Machine-learning estimates, not calculations

With ML-r2SCAN+rVV10, we obtain for SrCeN2(10-14) on a BaTiF6(10-10) substrate an ideal work of separation (W_sep) of 0.8 J/m^2.
With ML-r2SCAN+rVV10, we obtain for La4Ti3O12(0001) on a Zr2N2S(0001) substrate an ideal work of separation (W_sep) of 1 J/m^2.
With ML-r2SCAN+rVV10, we obtain for TaN(11-20) [P-62m] on a Si(110) substrate (remark: this method failed a lab check: work of separation) an ideal work of separation (W_sep) of 2.2 J/m^2.
Calculations on rutile-type TiO2(101) covered by Pb(111) with ML-r2SCAN+rVV10 (remark: this method failed a lab check: a work of adhesion's change between two substrates) yield a separation work of 0.5 J/m^2.
With ML-r2SCAN+rVV10, we obtain for Bi2Se3(0001) on a t-ZrO2(100) substrate an ideal work of separation (W_sep) of 0.5 J/m^2.
Calculations on Pbcn W2C(010) on I4/mmm MoSi2(001) with ML-r2SCAN+rVV10 yield an ideal work of separation (W_sep) of 4.3 J/m^2.
Calculations on SrNb4O6(001) on a rock-salt NbN(100) substrate with ML-r2SCAN+rVV10 yield an ideal work of separation (W_sep) of 1.3 J/m^2.
Calculations on P63/mmc Ti(0001) on Fm-3m YH2(110) with ML-r2SCAN+rVV10 yield an ideal work of separation (W_sep) of 2.3 J/m^2.
Calculations on P63/mmc ZrNi3(0001) on Cmcm CaAg(010) with ML-r2SCAN+rVV10 yield an ideal work of separation (W_sep) of 2.4 J/m^2.
With ML-r2SCAN+rVV10, we obtain for La2BiO2(103) on a BaAg2(011) substrate an ideal work of separation (W_sep) of 0.8 J/m^2.
Calculations on Co-terminated CoSi(111) covered by Rh(001) with ML-r2SCAN+rVV10 (remark: this method has passed no lab check, and failed one on pairs that react) yield a separation work of 4.6 J/m^2.
With ML-r2SCAN+rVV10, we obtain for P4/mmm CoPt(001) on P-31c Ti6O(0001) an ideal work of separation (W_sep) of 6 J/m^2.
With ML-r2SCAN+rVV10, we obtain for Be(0001) on a Ti3B4(001) substrate an ideal work of separation (W_sep) of 3.3 J/m^2.
Calculations on NiAs(10-10) on a Xe(111) substrate with ML-r2SCAN+rVV10 (remark: this method failed a lab check: work of separation) yield an ideal work of separation (W_sep) of 0.2 J/m^2.
With ML-r2SCAN+rVV10, we obtain for Ti2AlN(0001) on a ScAl3(100) substrate an ideal work of separation (W_sep) of 4 J/m^2.
Calculations on ThP(100) on a MgSb2O6(001) substrate with ML-r2SCAN+rVV10 (remark: this method failed a lab check: work of separation) yield an ideal work of separation (W_sep) of 3.4 J/m^2.